Ba₄Ge₈Sb₆Se₁₁S₁₂ features an ML-estimated electronic permittivity of 6.6. ML-estimated high-frequency permittivity of Hf0.82Y0.18O1.9 (Fm-3m) is 4.47 at RT.